Estimated by a model fitted to DFT

P-3m1 Co2AlSi2(01-11) on Pm-3m LaCd(100) | ML-r²SCAN+rVV10 | work of separation: 2.84 J/m²
R-3m Sb(0001) on Pmmn Cu3Sn(100) | ML-r²SCAN+rVV10 | work of separation: 0.8 J/m²
tetragonal BiOF(001)/trigonal Tm₂O₂S(0001) | ML-r²SCAN+rVV10 | work of separation: 0.9 J/m²
hexagonal Cd(101̄0)/hexagonal WN(0001) | ML-r²SCAN+rVV10 | work of separation: 3.1 J/m²
tetragonal ZnF₂(101)/tetragonal AgYTe₂(100) | ML-r²SCAN+rVV10 | work of separation: 0.85 J/m²
orthorhombic ScGe₂(021)/cubic LaAlO₃(110) | ML-r²SCAN+rVV10 (remark: this method failed a lab check: work of separation) | work of separation: 1.71 J/m²
hexagonal Ta₅N₆(0001)/tetragonal FePd(101) | ML-r²SCAN+rVV10 | work of separation: 2.77 J/m²
rhombohedral RbDyO₂(101̄4)/orthorhombic K₂Se₃(100) | ML-r²SCAN+rVV10 | work of separation: 0.41 J/m²
Rh(111)/wurtzite-structured GaN(112̄0) interface | ML-r²SCAN+rVV10 (remark: this method failed its lab check) | work of separation: 2.43 J/m²
hexagonal InGaO₃(101̄0)/orthorhombic RuSb₂(010) | ML-r²SCAN+rVV10 | work of separation: 0.81 J/m²
tetragonal AgAlS₂(110)/tetragonal CaGeN₂(110) | ML-r²SCAN+rVV10 | work of separation: 1.05 J/m²
Pm-3m TmTl(110) on Immm V3B4(001) | ML-r²SCAN+rVV10 | work of separation: 3.15 J/m²
I4/mmm HfH2(101) on I-4 ZnGa2Te4(001) | ML-r²SCAN+rVV10 (remark: this method failed a lab check: work of separation) | work of separation: 1.23 J/m²
orthorhombic Mo₂C(101)/cubic Pb(100) | ML-r²SCAN+rVV10 | work of separation: 2.28 J/m²
cubic Ac(100)/tetragonal MnAl(001) | ML-r²SCAN+rVV10 | work of separation: 2.43 J/m²
I4/mmm NbGa3(001) on P6/mmm LaGa2(0001) | ML-r²SCAN+rVV10 | work of separation: 2.51 J/m²
orthorhombic Pd₂B(101)/rhombohedral CdCN₂(011̄2) | ML-r²SCAN+rVV10 (remark: this method failed a lab check: work of separation) | work of separation: 0.83 J/m²
tetragonal In(001)/trigonal ZrS₂(0001) | ML-r²SCAN+rVV10 (remark: this method failed a lab check: work of separation) | work of separation: 0.5 J/m²
Nb(110)/B-terminated aluminium diboride-structured AlB₂(0001) interface | ML-r²SCAN+rVV10 (remark: this method has passed no lab check, and failed one on pairs that react) | work of separation: 5.07 J/m²
cubic Cu(100)/tetragonal Nb₃Si(100) | ML-r²SCAN+rVV10 | work of separation: 3.47 J/m²
cubic Cr(100)/hexagonal HfB₂(112̄0) | ML-r²SCAN+rVV10 | work of separation: 4.23 J/m²
orthorhombic YGe(010)/cubic MgPd(110) | ML-r²SCAN+rVV10 | work of separation: 2.13 J/m²
R-3c Ga2O3(0001) on P-3m1 Er2O2Se(0001) | ML-r²SCAN+rVV10 | work of separation: 1.17 J/m²
rhombohedral IrF₃(101̄4)/monoclinic ScTaO₄(110) | ML-r²SCAN+rVV10 | work of separation: 2.66 J/m²
cubic MgAg(100)/cubic BaSnO₃(100) | ML-r²SCAN+rVV10 (remark: this method failed a lab check: work of separation) | work of separation: 2.49 J/m²
hexagonal BaAg₅(0001)/cubic Fe₃O₄(111) | ML-r²SCAN+rVV10 | work of separation: 2.02 J/m²
hexagonal Co(101̄0)/hexagonal Ru(101̄0) | ML-r²SCAN+rVV10 | work of separation: 4.57 J/m²
cubic Co₂MnSi(211)/hexagonal Cr₂AlC(0001) | ML-r²SCAN+rVV10 | work of separation: 4.96 J/m²
orthorhombic Na₂PtO₂(001)/trigonal Li₂ZrF₆(101̄0) | ML-r²SCAN+rVV10 | work of separation: 0.68 J/m²
Pna21 ZnSiN2(100) on R-3m RbDyO2(0001) | ML-r²SCAN+rVV10 | work of separation: 0.51 J/m²
hexagonal Ru(0001)/rhombohedral Ba₃Nb₂O₈(0001) | ML-r²SCAN+rVV10 (remark: this method failed a lab check: work of separation) | work of separation: 0.5 J/m²
cubic Ta(110)/cubic Ag(100) | ML-r²SCAN+rVV10 | work of separation: 3.05 J/m²